Estimated by a model fitted to DFT

Pm-3m LaPb₃(110)/Fm-3m Co₂FeAl(111) interface by ML-predicted r2SCAN+rVV10 => work of separation 2.6 J/m²